Estimates, from a fitted model

# ML-estimated bandgap [electron volts]
AsSbP2S6: 2.09
ZrY2Se5: 1.00
K3GdAs2O8: 5.11
BO6SbZn2: 3.91
Sn3Li2IO4F5: 3.12
WCoS3: 0.88
Hg3Be3Ba12Te16Se2: 1.57
PdCuCl6: 1.30
Se3Tl2: 1.08
Sb2Se1.24S1.76: 1.40
V0.04Al2.96GaO6: 5.02
BaTi0.91Zr0.09O3 (space group Pm-3m, no. 221): 3.20
MnB4Se8: 2.37
AgAs0.69Sb0.31Se2: 1.03
TbRbTe2: 2.24
NaSm0.96Tb0.04P2S6: 2.59